Estimates for ideal, clean interfaces

When CoSi(111) with a ThIr₅(0001) overlayer is calculated with estimated r2SCAN+rVV10, the interfacial work of separation is 4.71 J m-2.
We ran estimated r2SCAN+rVV10 on SrTl(110) with a Pd₃Sn(111) overlayer and found that its interfacial work of separation is 2.06 J m-2.
When As₂Se₃(010) with a LaPb₃(110) overlayer is calculated with estimated r2SCAN+rVV10 (remark: this method failed a lab check: work of separation), the interfacial work of separation is 0.75 J m-2.
When P6/mmm CoSn(20-21) on Fd-3m ZrW2(111) is calculated with estimated r2SCAN+rVV10, the interfacial work of separation is 4.21 J m-2.
When K₂PtS₂(011) with a Ti₃Al(101̄0) overlayer is calculated with estimated r2SCAN+rVV10 (remark: this method failed a lab check: work of separation), the interfacial work of separation is 1.34 J m-2.
We ran estimated r2SCAN+rVV10 on LaTaO₄(001) with a SrCN₂(011̄2) overlayer and found that its interfacial work of separation is 1.42 J m-2.
We ran estimated r2SCAN+rVV10 on Nb₅N₆(101̄0) with a Cu(100) overlayer and found that its interfacial work of separation is 3.37 J m-2.
We ran estimated r2SCAN+rVV10 on RuAl(110) on Sr-ended SrZrO3(010) (orthorhombic perovskite structure) (remark: this method failed a lab check: a work of adhesion's change between two substrates) and found that its interfacial work of separation is 0.99 J m-2.
When orthorhombic BiVO₄(010) with a ZrS(001) overlayer is calculated with estimated r2SCAN+rVV10 (remark: this method failed a lab check: work of separation), the interfacial work of separation is 1.44 J m-2.
When BeS(110) with a NiSi₃P₄(102) overlayer is calculated with estimated r2SCAN+rVV10, the interfacial work of separation is 0.25 J m-2.
We ran estimated r2SCAN+rVV10 on Bi₃Se₄(0001) with a Rh(110) overlayer and found that its interfacial work of separation is 2.61 J m-2.
When FeGa₃(001) with a Mo(110) overlayer is calculated with estimated r2SCAN+rVV10 (remark: this method failed a lab check: work of separation), the interfacial work of separation is 3.87 J m-2.
When Cu(001) on VC(001) (rock salt structure) is calculated with estimated r2SCAN+rVV10 (remark: this method has passed no lab check, and failed one on pairs that react), the interfacial work of separation is 2.49 J m-2.
When R-3m MoB2(10-14) on P6/mmm TaB2(10-12) is calculated with estimated r2SCAN+rVV10, the interfacial work of separation is 3.12 J m-2.
We ran estimated r2SCAN+rVV10 on Pt₂Si(100) with a PtSi(101) overlayer and found that its interfacial work of separation is 2.72 J m-2.
When MnPt(101) with a PdHg(101) overlayer is calculated with estimated r2SCAN+rVV10, the interfacial work of separation is 2.57 J m-2.